Machine-learning estimates, not calculations

At the surrogate r²SCAN+rVV10 level, HfO2(001) (Pbca)/cubic LiCl(100) shows an ideal work of separation (W_sep) of 0.89 J/m^2.
At the surrogate r²SCAN+rVV10 level, the Co(0001)–Pb-terminated tetragonal perovskite-type PbTiO3(100) interface (remark: this method failed a lab check: a work of adhesion's change between two substrates) shows a separation work of 0.98 J/m^2.
According to surrogate r²SCAN+rVV10, rhombohedral RbLaO2(10-14)/monoclinic Bi2Se3O10(100) has an ideal work of separation (W_sep) of 1.06 J/m^2.
According to surrogate r²SCAN+rVV10, hexagonal Nb4AlC3(0001)/tetragonal TiAl(110) has an ideal work of separation (W_sep) of 4.16 J/m^2.
According to surrogate r²SCAN+rVV10, Pm-3m BaNbO3(110) on C2/m Nb6C5(021) has an ideal work of separation (W_sep) of 1.74 J/m^2.
At the surrogate r²SCAN+rVV10 level, I4/mcm Zr2Si(001) on Pnnm PtGe2(010) shows an ideal work of separation (W_sep) of 3.36 J/m^2.
At the surrogate r²SCAN+rVV10 level, Pnnm FeP2(101) on P312 SrGeTeO6(11-20) shows an ideal work of separation (W_sep) of 2.01 J/m^2.
According to surrogate r²SCAN+rVV10, L21 Co2FeAl(110)/hexagonal Hf(0001) has an ideal work of separation (W_sep) of 4.42 J/m^2.
According to surrogate r²SCAN+rVV10, Pnma IrGe(001) on P4/nmm AgLaOS(001) (remark: this method failed a lab check: work of separation) has an ideal work of separation (W_sep) of 1.76 J/m^2.
At the surrogate r²SCAN+rVV10 level, trigonal Ag2F(10-10)/tetragonal SnO2(101) (remark: this method failed a lab check: work of separation) shows an ideal work of separation (W_sep) of 1.64 J/m^2.
According to surrogate r²SCAN+rVV10, hexagonal PtSn(10-10)/α-Ti3AlC2(0001) has an ideal work of separation (W_sep) of 3.39 J/m^2.
According to surrogate r²SCAN+rVV10, rhombohedral La4Ti3O12(10-14)/defect chalcopyrite ZnAl2Se4(100) has an ideal work of separation (W_sep) of 0.48 J/m^2.
At the surrogate r²SCAN+rVV10 level, antiperovskite Ti3AlC(111)/cubic FeNi3(111) shows an ideal work of separation (W_sep) of 4.78 J/m^2.
At the surrogate r²SCAN+rVV10 level, Im-3m Fe(110) on P63/mmc MnSb(10-10) shows an ideal work of separation (W_sep) of 2.92 J/m^2.
According to surrogate r²SCAN+rVV10, bcc Li(110)/hexagonal CuScO2(10-10) (remark: this method failed a lab check: work of separation) has an ideal work of separation (W_sep) of 1.18 J/m^2.
According to surrogate r²SCAN+rVV10, cubic LiI(110)/tetragonal Tb2O2Te(103) has an ideal work of separation (W_sep) of 0.55 J/m^2.
At the surrogate r²SCAN+rVV10 level, cubic ScB12(111)/tetragonal CuAu(110) shows an ideal work of separation (W_sep) of 3.38 J/m^2.
At the surrogate r²SCAN+rVV10 level, Fm-3m VH2(111) on Fm-3m TaN(100) shows an ideal work of separation (W_sep) of 2.35 J/m^2.
According to surrogate r²SCAN+rVV10, hexagonal TaSi2(10-11)/cubic ScPt(110) has an ideal work of separation (W_sep) of 3.15 J/m^2.
According to surrogate r²SCAN+rVV10, Rh(001) on WB(110) (α-MoB structure) (remark: this method has passed no lab check, and failed one on pairs that react) has a separation work of 4.89 J/m^2.
At the surrogate r²SCAN+rVV10 level, α-Pt2Si(112)/orthorhombic K2PtS2(001) (remark: this method failed a lab check: work of separation) shows an ideal work of separation (W_sep) of 0.57 J/m^2.
At the surrogate r²SCAN+rVV10 level, rhombohedral LiPb(01-12)/trigonal La2O3(01-11) (remark: this method failed a lab check: work of separation) shows an ideal work of separation (W_sep) of 0.65 J/m^2.
At the surrogate r²SCAN+rVV10 level, C49 ZrSi2(010)/α-B6O(10-11) (remark: this method failed a lab check: work of separation) shows an ideal work of separation (W_sep) of 3.52 J/m^2.
At the surrogate r²SCAN+rVV10 level, the Co(0001)–FeB-type ZrSi(210) interface (remark: this method has passed no lab check, and failed one on pairs that react) shows a separation work of 3.61 J/m^2.